These calculated values have been blurred a little, so none is exact.

The approximate DFT-r2SCAN result for the 3D migration energy barrier Em of interstitial Ca diffusion in garnet Y3Al5O12 (Ia-3d, doubly positive) is 1.33 eV.
What does approximate DFT-HSE06 give for the 3D migration energy barrier Em of B migration by the interstitial mechanism in Sc2O3 (Ia-3, bixbyite, charge +3)? about 2.3 eV.
This section concerns interstitial Zr diffusion in orthorhombic yttrium trifluoride (Pnma, doubly positive, unpaired electrons: 2) (remark: If the spin changes on the way, to 0 unpaired electrons, the barrier in r2SCAN could be as low as 1.15 eV, or lower if opposite spins part; If the spin changes on the way, to 0 unpaired electrons, the barrier in HSE06 could be as low as 1.09 eV, or lower if opposite spins part), whose migration barrier along [0 1 0] in approximate DFT-r2SCAN is 1.41 eV.
With the approximate DFT-r2SCAN functional, the 3D migration energy barrier Em for interstitial C diffusion in fcc elemental silver (Fm-3m) works out to 0.99 eV.
The approximate DFT-HSE06 result for the (0 0 1) in-plane migration barrier of interstitial Ti diffusion in hexagonal boron nitride (P6_3/mmc, doubly positive, unpaired electrons: 2) is 0.9 eV.
As for Br migration by the interstitial mechanism in WSe2 (P63/mmc, bulk 2H, charge +1), the (0 0 1) in-plane migration barrier with approximate DFT-HSE06 comes out at 0.1 eV.
Approximate DFT-r2SCAN puts the (1 0 0) in-plane migration barrier for interstitial Fe diffusion in monoclinic hafnium dioxide (P2_1/c, net charge 0, unpaired electrons: 2) at about 1.7 eV.
Based on approximate DFT-r2SCAN, the 3D migration energy barrier Em for interstitial C diffusion in garnet Y3Al5O12 (Ia-3d, net charge +4) is estimated at 1.9 eV.
Approximate DFT-HSE06 predicts the (0 0 1) in-plane migration barrier for vacancy-mediated S diffusion on the O sublattice in hexagonal lanthanum(III) oxide (P-3m1, net charge 0) (remark: At the highest saddle the closed shell isn't the lowest electronic state; In r2SCAN a state with 2 unpaired electrons is lower at the lowest form or the saddle, and no path was calculated in it) to be 3.10 eV.
We report the approximate DFT-r2SCAN (0 0 1) in-plane migration barrier for interstitial Ge diffusion in wurtzite zinc(II) oxide (P6_3mc, net charge +4) (remark: In r2SCAN a form with the displaced host atom further from the guest, or the host further rearranged, lies up to 0.5 eV below the lowest compact form) as about 1.3 eV.
In approximate DFT-HSE06, the 3D migration energy barrier Em associated with Mg migration by the vacancy mechanism in BAs (F-43m, zinc-blende, on B's site, paired with a vacancy of B, charge -4) (remark: The guest and the vacancy have formal charges of one sign, so they may repel, and be kept together only by the definition; The r2SCAN search in 216 sites also met a path whose top is at only about 3.3 eV; The program warned of excitonic_instability at the lowest form or on the highest hop, so an electronic state may not be the lowest; At the highest saddle the closed shell isn't the lowest electronic state; In r2SCAN a state with 2 unpaired electrons is lower at the lowest form or the saddle, and no path was calculated in it) is 3.85 eV.
In approximate DFT-r2SCAN, the 3D migration energy barrier Em associated with vacancy-mediated Y diffusion on the Ga sublattice in zincblende gallium(III) phosphide (F-43m, triply negative) is about 2.8 eV.
Going by approximate DFT-r2SCAN, the migration barrier along [0 0 1] for Fe migration by the interstitial mechanism in Si3N4 (P63/m, β-phase, charge +1, unpaired electrons: 3) should be about 0.86 eV.
System: interstitial Ti diffusion in rutile germanium oxide (P4_2/mnm, net charge +4) (remark: In r2SCAN a form with the displaced host atom further from the guest, or the host further rearranged, lies up to 0.3 eV below the lowest compact form); functional: approximate DFT-r2SCAN; migration barrier along [0 0 1]: 1.0 eV.
The 3D migration energy barrier Em obtained with approximate DFT-r2SCAN for vacancy-mediated In diffusion on the Rh sublattice in fcc metallic rhodium (Fm-3m) is about 2.04 eV.
Checked the approximate DFT-r2SCAN (0 0 1) in-plane migration barrier for interstitial Si diffusion in hexagonal lanthanum(III) oxide (P-3m1, net charge 0) and got about 0.85 eV.
Based on approximate DFT-HSE06, the 3D migration energy barrier Em for interstitial N diffusion in zincblende zinc telluride (F-43m, net charge 0, unpaired electrons: 1) (remark: The search reached its limit of time before it had tried every likely hop, so a lower path is likelier than usual) is estimated at 0.60 eV.
The approximate DFT-r2SCAN result for the 3D migration energy barrier Em of interstitial Mo diffusion in zincblende boron monoarsenide (F-43m, singly positive, unpaired electrons: 1) (remark: If the spin changes on the way, to 3 unpaired electrons, the barrier in r2SCAN could be as low as 3.10 eV; If the spin changes on the way, to 3 unpaired electrons, the barrier in HSE06 could be as low as 3.05 eV) is about 3.3 eV.
